Estimates for ideal, clean interfaces

| crystal | theory | remark | result |
|---|---|---|---|
| hexagonal Ti2GaC (0001)/hexagonal MgB2 (10-10) junction | estimated r2SCAN+rVV10 | - | separation work 5.69 J/m2 |
| tetragonal TaMoN (001)/hexagonal NbN (10-10) junction | estimated r2SCAN+rVV10 | - | separation work 1.59 J/m2 |
| Ir (111) coating on cubic perovskite-type SrMoO3 (110) | estimated r2SCAN+rVV10 | this method has passed no lab check, and failed one on pairs that react | ideal work of separation (W_sep) 2.3 J/m2 |
| tetragonal NbP (001)/hexagonal RhTe (10-10) junction | estimated r2SCAN+rVV10 | - | separation work 2.67 J/m2 |
| Mo (110) coating on FeB-type HfSi (210) | estimated r2SCAN+rVV10 | this method has passed no lab check, and failed one on pairs that react | ideal work of separation (W_sep) 4.09 J/m2 |
| orthorhombic CuTe (001)/orthorhombic Ga (001) junction | estimated r2SCAN+rVV10 | - | separation work 0.45 J/m2 |
| cubic Ca (100)/hexagonal AlB2 (0001) junction | estimated r2SCAN+rVV10 | - | separation work 2.62 J/m2 |
| tetragonal Mo5Ge3 (101)/cubic BaMoO3 (111) junction | estimated r2SCAN+rVV10 | - | separation work 3.24 J/m2 |
| P63/mcm Hf5Si3(10-10) on P6/mmm NbAu2(10-10) | estimated r2SCAN+rVV10 | - | separation work 4.44 J/m2 |
| tetragonal In (101)/cubic PrN (100) junction | estimated r2SCAN+rVV10 | this method failed a lab check: work of separation | separation work 0.86 J/m2 |
| hexagonal Ta4AlC3 (0001)/cubic Ta (111) junction | estimated r2SCAN+rVV10 | - | separation work 4.33 J/m2 |
| cubic Co2MnSi (111)/hexagonal BN (0001) junction | estimated r2SCAN+rVV10 | this method failed a lab check: work of separation | separation work 0.71 J/m2 |